ML-r2SCAN+rVV10 gives monolayer Sb2Te3 on Zn(10-10) an unrelaxed W_sep of 0.45 J m⁻².
ML-r2SCAN+rVV10 predicts that the TiSe2/ML MoSe2 junction has an unrelaxed W_sep of 0.28 J m⁻².
ML-r2SCAN+rVV10 gives monolayer Sb2Te3 on Zn(0001) an unrelaxed W_sep of 0.49 J m⁻².
ML-r2SCAN+rVV10 predicts that the RhTe2/ML MoSe2 junction has an unrelaxed W_sep of 0.33 J m⁻².
ML-r2SCAN+rVV10 predicts that monolayer MoSSe (S side down) on Cu3Au(111) has an unrelaxed W_sep of 0.85 J m⁻².
ML-r2SCAN+rVV10 gives monolayer phosphorene on Ga(010) an unrelaxed W_sep of 1.14 J m⁻².
ML-r2SCAN+rVV10 gives the Ir(100)/ML MoSe2 junction an unrelaxed W_sep of 1.51 J m⁻².
ML-r2SCAN+rVV10 predicts that the PdTe2/ML Sb2Te3 junction has an unrelaxed W_sep of 0.32 J m⁻².
ML-r2SCAN+rVV10 gives the VS2/ML α-In2Se3 (octahedral In down) junction an unrelaxed W_sep of 0.25 J m⁻².
ML-r2SCAN+rVV10 predicts that the ZrN(100)/ML ZrS3 junction has an unrelaxed W_sep of 2.98 J m⁻².
ML-r2SCAN+rVV10 gives the CoSi2(111)/ML WSSe (Se side down) junction an unrelaxed W_sep of 0.37 J m⁻².
ML-r2SCAN+rVV10 gives the Sc(10-10)/ML PtSe2 junction an unrelaxed W_sep of 5.25 J m⁻².
ML-r2SCAN+rVV10 predicts that monolayer WSSe (Se side down) on Pd(110) has an unrelaxed W_sep of 1.34 J m⁻².
ML-r2SCAN+rVV10 gives monolayer MoSe2 on Ag(111) an unrelaxed W_sep of 0.71 J m⁻².
ML-r2SCAN+rVV10 gives the Mo(111)/ML PtS2 junction an unrelaxed W_sep of 4.37 J m⁻².
ML-r2SCAN+rVV10 predicts that monolayer Bi2Se3 on NiTe2 has an unrelaxed W_sep of 0.29 J m⁻².
ML-r2SCAN+rVV10 predicts that the TiN(100)/ML GaS junction has an unrelaxed W_sep of 0.70 J m⁻².
ML-r2SCAN+rVV10 predicts that monolayer α-In2Se3 (octahedral In down) on ZrSiS has an unrelaxed W_sep of 0.33 J m⁻².
ML-r2SCAN+rVV10 predicts that the Pd(110)/ML antimonene junction has an unrelaxed W_sep of 3.13 J m⁻².
ML-r2SCAN+rVV10 predicts that the Pd(100)/ML InSe junction has an unrelaxed W_sep of 1.38 J m⁻².
ML-r2SCAN+rVV10 gives the Re(0001)/ML SnO junction an unrelaxed W_sep of 1.65 J m⁻².
ML-r2SCAN+rVV10 predicts that the Mo(100)/ML MoSe2 junction has an unrelaxed W_sep of 2.01 J m⁻².
ML-r2SCAN+rVV10 predicts that the Au(100)/ML HfSe2 junction has an unrelaxed W_sep of 0.66 J m⁻².
ML-r2SCAN+rVV10 predicts that the Os(0001)/ML GeSe junction has an unrelaxed W_sep of 2.48 J m⁻².
ML-r2SCAN+rVV10 gives monolayer ZrNCl on TiN(110) an unrelaxed W_sep of 1.18 J m⁻².
ML-r2SCAN+rVV10 predicts that the Sn(101)/ML MoTe2 junction has an unrelaxed W_sep of 0.40 J m⁻².
ML-r2SCAN+rVV10 gives the Ti2CCl2/ML WS2 junction an unrelaxed W_sep of 0.30 J m⁻².
ML-r2SCAN+rVV10 predicts that the Ni(111)/ML HfS2 junction has an unrelaxed W_sep of 1.34 J m⁻².
ML-r2SCAN+rVV10 gives the NbC(100)/ML WSi2N4 junction an unrelaxed W_sep of 0.43 J m⁻².
ML-r2SCAN+rVV10 gives monolayer PdS2 on W(110) an unrelaxed W_sep of 4.94 J m⁻².
ML-r2SCAN+rVV10 gives the Pd(100)/ML WSSe (Se side down) junction an unrelaxed W_sep of 1.32 J m⁻².
ML-r2SCAN+rVV10 gives the Hf(10-10)/ML GaSe junction an unrelaxed W_sep of 5.00 J m⁻².